Approximate values: calculated results with some random noise added.

The entry for the (V_O + H_i) complex in alpha-quartz GeO2 (P3_121, No. 152) records the approximate HSE06 hybrid DFT metastable double donor level (2+/+) below Ec as about 3.79 eV.
Q: What is the approximate r2SCAN meta-GGA max. ETS over solute jumps for diffusion of the F_O-V_O complex in MgO (Fm-3m, No. 225, rock-salt, 3+ charge state) (remark: The guest and the vacancy have formal charges of one sign, so they may repel, and be kept together only by the definition)? A: 1.2 eV.
As for bismuth occupying the nitrogen site at the boundary between the In0.25Ga0.75N layer and the underlying GaN(0001) (2.85×10¹⁴ cm⁻²), the segregation energy from bulk In0.25Ga0.75N with approximate r2SCAN meta-GGA comes out at -0.13 eV.
Property: metastable triple donor level (3+/2+) above Ev; system: Mg on Zn's site next to N on O's site in wurtzite ZnO (P63mc) (remark: the host may rearrange around Mg_Zn–N_O(+3)); approximate r2SCAN meta-GGA value: -0.1 eV.
For a vacancy of S next to a vacancy of S in zinc-blende ZnS (F-43m), we find the approximate HSE06 hybrid DFT metastable triple donor level (3+/2+) below Ec to be 3.2 eV.
The short answer is that the approximate r2SCAN+rVV10 with HSE06 band edges CBM of LaAlO3 relative to Si3N4 for R-3c LaAlO3(10-14) on P31c Si3N4(10-10) is about -2.85 eV.
Result for C_i diffusion in Ga2O3 (C2/m, No. 12, β-phase, neutral charge state), approximate HSE06 hybrid DFT level, E_mig along [0 1 0]: about 1.50 eV.
